These calculated values have been blurred a little, so none is exact.

If approximate HSE06 hybrid DFT is used for the Zn–Ga complex (Zn<sub>Ga</sub>–Ga<sub>As</sub>) in ZB gallium(III) arsenide, the resulting E<sub>bind</sub> for Ga<sub>As</sub><sup>+</sup> + Zn<sub>Ga</sub><sup>-</sup> → (Ga<sub>As</sub>-Zn<sub>Ga</sub>)<sup>0</sup> (> 0 is attractive) is 0.53 eV.
We consider the vacancy–Ge complex (Va<sub>Y</sub>–Ge<sub>Y</sub>) in cubic yttria (remark: Ge_Y–v_Y(-4) may not be converged), for which the approximate r2SCAN meta-GGA E<sub>bind</sub> for Ge<sub>Y</sub><sup>-</sup> + Va<sub>Y</sub><sup>3-</sup> → (Ge<sub>Y</sub>-Va<sub>Y</sub>)<sup>4-</sup> (> 0 is attractive) is about -0.43 eV.
Method: approximate r2SCAN meta-GGA; property: E<sub>bind</sub> for Ga<sub>Si</sub><sup>-</sup> + O<sub>C</sub><sup>2+</sup> → (Ga<sub>Si</sub>-O<sub>C</sub>)<sup>+</sup> (> 0 is attractive); structure: the O–Ga complex (O<sub>C</sub>–Ga<sub>Si</sub>) in 4H-silicon carbide (P6<sub>3</sub>mc); value: about 2.12 eV.
With exchange and correlation described by approximate r2SCAN meta-GGA, the E<sub>bind</sub> for Va<sub>O</sub><sup>0</sup> + Va<sub>Si</sub><sup>2-</sup> → (Va<sub>O</sub>-Va<sub>Si</sub>)<sup>2-</sup> (> 0 is attractive) for a silicon–oxygen divacancy (Va<sub>Si</sub>–Va<sub>O</sub>) in quartz (silicon dioxide) (P3<sub>2</sub>21) (remark: v_O–v_Si(-2) may not be converged; the host may rearrange around v_Si(-2)) is 6.1 eV.
Applied to the Cu–Zr complex (Cu<sub>i</sub>–Zr<sub>Si</sub>) in alpha-quartz silicon dioxide, approximate r2SCAN meta-GGA gives the E<sub>bind</sub> for Zr<sub>Si</sub><sup>0</sup> + Cu<sub>i</sub><sup>2+</sup> → (Zr<sub>Si</sub>-Cu<sub>i</sub>)<sup>2+</sup> (> 0 is attractive) as 0.0 eV.
Estimated E<sub>bind</sub> for Fermi level at the host's own trapped hole's level (> 0 is attractive) for the Zr–Al complex (Zr<sub>Ga</sub>–Al<sub>Ga</sub>) in beta-gallium(III) oxide (C2/m) (approximate HSE06 hybrid DFT): 0.6 eV.
System: the vacancy–B complex (Va<sub>Ge</sub>–B<sub>Ge</sub>) in zinc-blende Si<sub>0.5</sub>Ge<sub>0.5</sub> (atomically ordered alloy) (remark: B_Ge–v_Ge(-1) can rearrange into a lower defect; v_Ge(-1) can rearrange into a lower defect); functional: approximate HSE06 hybrid DFT; E<sub>bind</sub> for Fermi level in the middle of the gap (> 0 is attractive): 0.1 eV.
For the E<sub>bind</sub> for Si<sub>Hf</sub><sup>2-</sup> + Va<sub>O</sub><sup>2-</sup> → (Si<sub>Hf</sub>-Va<sub>O</sub>)<sup>4-</sup> (> 0 is attractive) for Si on Hf's site next to a vacancy of O in HfO2 (Pca21), the approximate HSE06 hybrid DFT value is about 1.07 eV.
We report the approximate HSE06 hybrid DFT E<sub>bind</sub> for Na<sub>Mg</sub><sup>-</sup> + Va<sub>Mg</sub><sup>-</sup> → (Na<sub>Mg</sub>-Va<sub>Mg</sub>)<sup>2-</sup> (> 0 is attractive) for Na on Mg's site next to a vacancy of Mg in MgO (Fm-3m) as about -0.14 eV.
Based on approximate HSE06 hybrid DFT, the E<sub>bind</sub> for Fermi level in the middle of the gap (> 0 is attractive) for the N–Mo complex (N<sub>O</sub>–Mo<sub>In</sub>) in bixbyite indium(III) oxide (Ia-3) is estimated at about 1.7 eV.
Next is the Ge–Ge complex (Ge<sub>Al</sub>–Ge<sub>Al</sub>) in corundum (aluminum oxide), where approximate PBE0 puts the E<sub>bind</sub> for Ge<sub>Al</sub><sup>+</sup> + Ge<sub>Al</sub><sup>+</sup> → (Ge<sub>Al</sub>-Ge<sub>Al</sub>)<sup>2+</sup> (> 0 is attractive) at -0.5 eV.
